Machine-learning estimates, not calculations

{"formula": "cubic aluminum(111) deposited on titanium dioxide (101) (I4₁/amd)", "xc": "estimated r2SCAN+rVV10", "remark": "this method failed a lab check: work of separation", "work of interfacial separation [J/m2]": 1}
{"formula": "hexagonal tungsten mononitride (0001) deposited on rhombohedral RbDyO₂(101̄4)", "xc": "estimated r2SCAN+rVV10", "remark": "this method failed a lab check: work of separation", "work of interfacial separation [J/m2]": 1.7}
{"formula": "hexagonal palladium monotelluride (101̄0) deposited on cubic SrPd₂(100)", "xc": "estimated r2SCAN+rVV10", "work of interfacial separation [J/m2]": 2}
{"formula": "cubic ZrRh₃(110) deposited on cubic praseodymium nitride (100)", "xc": "estimated r2SCAN+rVV10", "remark": "this method failed a lab check: work of separation", "work of interfacial separation [J/m2]": 2.7}
{"formula": "Pnma CoB(110) on Pnma SrZrO3(010)", "xc": "estimated r2SCAN+rVV10", "remark": "this method failed a lab check: work of separation", "work of interfacial separation [J/m2]": 2.3}
{"formula": "monoclinic niobium diarsenide (001) deposited on tetragonal dititanium nitride (110)", "xc": "estimated r2SCAN+rVV10", "work of interfacial separation [J/m2]": 4.5}
{"formula": "cubic YbPd(111) deposited on tetragonal titanium aluminide (110)", "xc": "estimated r2SCAN+rVV10", "work of interfacial separation [J/m2]": 3.1}
{"formula": "cubic VIr₃(110) deposited on cubic LaZn(100)", "xc": "estimated r2SCAN+rVV10", "work of interfacial separation [J/m2]": 4.4}
{"formula": "hexagonal terbium(0001) deposited on hexagonal hafnium diboride (101̄1)", "xc": "estimated r2SCAN+rVV10", "work of interfacial separation [J/m2]": 3.5}
{"formula": "cubic hafnium nitride (100) deposited on hexagonal Mo₂GaC(101̄0)", "xc": "estimated r2SCAN+rVV10", "work of interfacial separation [J/m2]": 3.1}
{"formula": "cubic YPt₃(100) deposited on hexagonal cobalt(101̄1)", "xc": "estimated r2SCAN+rVV10", "work of interfacial separation [J/m2]": 3.9}
{"formula": "cubic zirconium nitride (100) deposited on tetragonal niobium arsenide (001)", "xc": "estimated r2SCAN+rVV10", "work of interfacial separation [J/m2]": 2.7}
{"formula": "tetragonal Ti₄O₅(100) deposited on tetragonal barium titanate (100)", "xc": "estimated r2SCAN+rVV10", "remark": "this method failed a lab check: work of separation", "work of interfacial separation [J/m2]": 2.3}
{"formula": "Cmcm CrB(010) on Pnma Li3PO4(100)", "xc": "estimated r2SCAN+rVV10", "remark": "this method failed a lab check: work of separation", "work of interfacial separation [J/m2]": 0.9}
{"formula": "RuAl(110) on TaSi2(0001) (C40 structure)", "xc": "estimated r2SCAN+rVV10", "remark": "this method has passed no lab check, and failed one on pairs that react", "work of separation (WoS) [J/m2]": 4.9}
{"formula": "aluminum(001)/aluminum phosphate (101̄2)", "xc": "estimated r2SCAN+rVV10", "remark": "this method failed a lab check: a work of adhesion's change between two substrates", "work of separation (WoS) [J/m2]": 0.7}
{"formula": "cubic LuIr₂(110) deposited on monoclinic LiTa₃O₈(110)", "xc": "estimated r2SCAN+rVV10", "remark": "this method failed a lab check: work of separation", "work of interfacial separation [J/m2]": 2.2}
{"formula": "cubic BaMoO₃(100) deposited on cubic Co₂MnSi(111)", "xc": "estimated r2SCAN+rVV10", "work of interfacial separation [J/m2]": 3}
{"formula": "calcium(001)/W-terminated ditungsten boride (001)", "xc": "estimated r2SCAN+rVV10", "remark": "this method has passed no lab check, and failed one on pairs that react", "work of separation (WoS) [J/m2]": 2.5}
{"formula": "I4/mmm NbPd3(001) on C2/m NbAs2(10-1)", "xc": "estimated r2SCAN+rVV10", "work of interfacial separation [J/m2]": 2.9}
{"formula": "lanthanum(001)/palladium silicide (101̄1)", "xc": "estimated r2SCAN+rVV10", "remark": "this method has passed no lab check, and failed one on pairs that react", "work of separation (WoS) [J/m2]": 3}
{"formula": "tetragonal Zr₃Te(100) deposited on rhombohedral nickel subsulfide (101̄1)", "xc": "estimated r2SCAN+rVV10", "work of interfacial separation [J/m2]": 2.8}
{"formula": "thallium(0001)/Si-terminated ruthenium monosilicide (111)", "xc": "estimated r2SCAN+rVV10", "remark": "this method has passed no lab check, and failed one on pairs that react", "work of separation (WoS) [J/m2]": 1.3}
{"formula": "hexagonal trititanium aluminide (202̄1) deposited on rhombohedral RbTmO₂(0001)", "xc": "estimated r2SCAN+rVV10", "remark": "this method failed a lab check: work of separation", "work of interfacial separation [J/m2]": 0.4}